# Surrogate-model predictions for known or invented materials (not calculations)

When the (331) surface of Mg3ScCuSn2 in Fm-3m is calculated with ML-r2SCAN+rVV10, the surface energy is 0.89 J/m2.